MgAu2 [Fd-3m], neutral missing magnesium atom (v_Mg), Mg-rich / ML-r²SCAN / defect formation energy: 1.7 eV
HfNi5 [P6/mmm], neutral Ni vacancy, Ni-rich / ML-r²SCAN / defect formation energy: 1.4 eV
Ti2In3 [Cmce], neutral In vacancy, In-rich / ML-r²SCAN / defect formation energy: 1.7 eV
LiGdSi2N4 [Pc], neutral N vacancy, N-rich / ML-r²SCAN / defect formation energy: 4.6 eV
MgZrN2 [R-3m], neutral missing nitrogen atom (v_N), N-rich / ML-r²SCAN / defect formation energy: 3.6 eV
MgIn5S8 [R-3m], neutral missing indium atom (v_In), In-rich / ML-r2SCAN+rVV10 / defect formation energy: -0.2 eV
BaCa3Se4 [R-3c], neutral Ba vacancy, Ba-rich / ML-r²SCAN / defect formation energy: 6.5 eV
Li4IrTcO6 [C2], neutral missing technetium atom (v_Tc), Tc-rich / ML-r²SCAN / defect formation energy: 3.9 eV
Pb2(BO3)Br [R-3], neutral Pb vacancy, Pb-rich / ML-r2SCAN+U / defect formation energy: 5.1 eV
Sc6CuSn2 [P-62m], neutral Cu vacancy, Cu-rich / ML-r²SCAN / defect formation energy: 1.3 eV
Ag3InBr6 [C2], neutral missing bromine atom (v_Br), Br-rich / ML-r2SCAN+rVV10 / defect formation energy: 2.1 eV
MgAl4 [P-3m1], neutral missing aluminum atom (v_Al), Al-rich / ML-r²SCAN / defect formation energy: 0.5 eV